Rough figures, taken from calculations and perturbed at random

crystal	symmetry	system	method	remark	result
AlN	P63mc	Hf migration by the vacancy mechanism, wurtzite, on Al's site, paired with a vacancy of Al, charge -2	approximate DFT (r2SCAN)	-	E_m (3D) 2.38 eV
InGaZnO4	P2/m	Sb migration by the interstitial mechanism, ordered crystalline, charge +5	approximate hybrid DFT (HSE06)	In r2SCAN a form with the displaced host atom further from the guest, or the host further rearranged, lies up to 0.8 eV below the lowest compact form; The lowest form's or the saddle's largest moves, in the smaller cell and then in HSE06, add up to over 0.8 Å, so HSE06's value is less sure	E_m along [0 1 0] 2.24 eV
tetragonal SnO	P4/nmm	chromium hopping between interstitial positions, q=0, unpaired electrons: 2	approximate hybrid DFT (HSE06)	At the lowest form or the saddle a carrier is only weakly bound, and spreads over much of the supercell; If the spin changes on the way, to 4 unpaired electrons, the barrier in r2SCAN in the smaller cell could be as low as 1.52 eV	ΔE_m for migration in the (0 0 1) plane 1.58 eV
GaSb	F-43m	N migration by the interstitial mechanism, zinc-blende, charge 0, unpaired electrons: 1	approximate hybrid DFT (HSE06)	The search reached its limit of time before it had tried every likely hop, so a lower path is likelier than usual; The final single points moved r2SCAN's barrier by +0.23 eV, so it depends on the k-points, or on which electronic state a run finds	E_m (3D) 1.07 eV
rocksalt MgO	Fm-3m	fluorine hopping between interstitial positions, q=+1	approximate hybrid DFT (HSE06)	At the highest saddle the closed shell isn't the lowest electronic state	E_m (3D) 2.99 eV
anatase TiO2	I41/amd	sodium hopping between interstitial positions, q=+1	approximate DFT (r2SCAN)	-	E_m (3D) 0.1 eV
C	Fd-3m	La migration by the interstitial mechanism, diamond-cubic, charge +3	approximate hybrid DFT (HSE06)	In r2SCAN, with 2 unpaired electrons, a form that isn't compact lies up to 1.6 eV below the one that the barrier counts from	E_m (3D) 2.69 eV
Cu2O	Pn-3m	Ru migration by the interstitial mechanism, cuprite, charge +1, unpaired electrons: 3	approximate DFT (r2SCAN)	The search reached its limit of time before it had tried every likely hop, so a lower path is likelier than usual; The lowest form's or the saddle's largest moves, in the smaller cell and then in HSE06, add up to over 0.8 Å, so HSE06's value is less sure	E_m (3D) 0.48 eV